Calculated results with some random noise added

approximate hybrid DFT (HSE06) run on InGaZnO4 (space group #10), Ga_Zn-Al_Zn pair, chemically ordered alloy finished: binding energy (positive if they attract) (Fermi level at the conduction band's bottom) = -0.42 eV
approximate hybrid DFT (HSE06) run on In2O3 (space group Ia-3), Be migration by the vacancy mechanism, bixbyite, on In's site, paired with a vacancy of In, charge -4 (remark: The guest and the vacancy have formal charges of one sign, so they may repel, and be kept together only by the definition) finished: migration barrier (in all three dimensions) = 1.71 eV